Surrogate-model predictions

When Pt2Ge3(201) on top of niobium diboride (11-20) is calculated with surrogate r2SCAN+rVV10, the work of separation is 2.79 J m⁻².
We ran surrogate r2SCAN+rVV10 on tin disulfide (0001) on top of lead telluride (110) and found that its work of separation is 0.36 J m⁻².
When the ruthenium(0001)/B-terminated molybdenum diboride (0001) (rhombohedral molybdenum diboride structure) interface is calculated with surrogate r2SCAN+rVV10 (remark: this method has passed no lab check, and failed one on pairs that react), the work of separation is 4.65 J m⁻².
We ran surrogate r2SCAN+rVV10 on Fm-3m Li2O(111) on Fm-3m BaF2(111) and found that its work of separation is 0.35 J m⁻².
When osmium(10-11) on top of copper dialuminide (211) is calculated with surrogate r2SCAN+rVV10, the work of separation is 4.93 J m⁻².
We ran surrogate r2SCAN+rVV10 on zirconium diboride (10-11) on top of hafnium carbide (100) and found that its work of separation is 2.62 J m⁻².
When Hf5Si3(0001) on top of bismuth(0001) is calculated with surrogate r2SCAN+rVV10, the work of separation is 2.04 J m⁻².
We ran surrogate r2SCAN+rVV10 on Sc4C3(110) on top of potassium iodide (110) and found that its work of separation is 0.77 J m⁻².
When cubic hafnium oxide (111) on top of Cs2HgO2(110) is calculated with surrogate r2SCAN+rVV10, the work of separation is 0.76 J m⁻².
When R-3 La4Ti3O12(0001) on P63/mmc Na3Sb(10-10) is calculated with surrogate r2SCAN+rVV10, the work of separation is 1.18 J m⁻².
When Pm-3n V3Sn(110) on Pmmn Cu3Al(100) is calculated with surrogate r2SCAN+rVV10, the work of separation is 3.97 J m⁻².
We ran surrogate r2SCAN+rVV10 on iridium monosilicide (101) on top of hafnium carbide (100) and found that its work of separation is 2.93 J m⁻².
When tantalum disulfide (0001) on top of Cu2ZnGeTe4(001) is calculated with surrogate r2SCAN+rVV10 (remark: this method failed a lab check: work of separation), the work of separation is 0.42 J m⁻².
We ran surrogate r2SCAN+rVV10 on cadmium diphosphide (100) on top of barium triselenide (001) and found that its work of separation is 0.89 J m⁻².
We ran surrogate r2SCAN+rVV10 on hexagonal cadmium selenide (10-10) on top of cubic strontium zirconate (100) and found that its work of separation is 0.8 J m⁻².
When BaAg2(121) on top of hexagonal carbon(0001) is calculated with surrogate r2SCAN+rVV10, the work of separation is 0.52 J m⁻².
When F-43m TiPtGe(110) on P4/nmm AgLaOS(001) is calculated with surrogate r2SCAN+rVV10, the work of separation is 2.26 J m⁻².
When the palladium(001)/Zr-terminated strontium zirconate (010) (orthorhombic perovskite structure) interface is calculated with surrogate r2SCAN+rVV10 (remark: this method failed a lab check: a work of adhesion's change between two substrates), the work of separation is 1.46 J m⁻².
When BaNbO3(110) on top of Nb6C5(021) is calculated with surrogate r2SCAN+rVV10, the work of separation is 1.74 J m⁻².
We ran surrogate r2SCAN+rVV10 on cadmium(10-11) on top of TbHg(100) and found that its work of separation is 2.21 J m⁻².
When the CuAu(101)/palladium silicide (10−11) (Fe2P structure) interface is calculated with surrogate r2SCAN+rVV10 (remark: this method has passed no lab check, and failed one on pairs that react), the work of separation is 2.37 J m⁻².
We ran surrogate r2SCAN+rVV10 on Pm-3m LaCd(110) on F-43m GaAs(100) (remark: this method failed a lab check: work of separation) and found that its work of separation is 2.05 J m⁻².
We ran surrogate r2SCAN+rVV10 on potassium oxide (110) on top of Gd3NbO7(100) and found that its work of separation is 2.02 J m⁻².
We ran surrogate r2SCAN+rVV10 on tristrontium silicate (100) on top of ZnO2H2(001) and found that its work of separation is 0.96 J m⁻².